Estimated by a model fitted to DFT

We ran estimated r²SCAN+rVV10 on rhombohedral MoS2(0001)/antifluorite Na2O(110) and found that its W_sep is 0.4 J/m2.
We ran estimated r²SCAN+rVV10 on hexagonal NbSi2(10-10)/tetragonal HgCdTe2(100) [zincblende (110)] (remark: this method failed a lab check: work of separation) and found that its W_sep is 1.58 J/m2.
When trigonal SrMg2As2(10-11)/zircon-type HfSiO4(100) is calculated with estimated r²SCAN+rVV10, the W_sep is 0.64 J/m2.
When P-62m Pd2Si(10-10) on Fm-3m NbC(100) is calculated with estimated r²SCAN+rVV10, the W_sep is 2.22 J/m2.
We ran estimated r²SCAN+rVV10 on orthorhombic Ca2Si(011)/tetragonal CuAlS2(110) and found that its W_sep is 1.19 J/m2.
We ran estimated r²SCAN+rVV10 on cubic TmAu(110)/rhombohedral PdCoO2(01-15) and found that its W_sep is 3.62 J/m2.
We ran estimated r²SCAN+rVV10 on Fm-3m ZrN(100) on Cmcm YGe(010) and found that its W_sep is 1.6 J/m2.
We ran estimated r²SCAN+rVV10 on cubic Pd3Sn(100)/hexagonal BeO(10-10) (remark: this method failed a lab check: work of separation) and found that its W_sep is 1.19 J/m2.
When pyrite-type PdSb2(100)/CsCl-type ThTe(111) is calculated with estimated r²SCAN+rVV10, the W_sep is 2.42 J/m2.
We ran estimated r²SCAN+rVV10 on monoclinic As2Te3(001)/orthorhombic YFeO3(100) and found that its W_sep is 0.61 J/m2.
When hexagonal TaSi2(0001)/α-Pa(110) is calculated with estimated r²SCAN+rVV10, the W_sep is 3.84 J/m2.
When Ta(110) in contact with V2C(110) (ζ-Fe2N type) is calculated with estimated r²SCAN+rVV10 (remark: this method has passed no lab check, and failed one on pairs that react), the W_sep is 4.71 J/m2.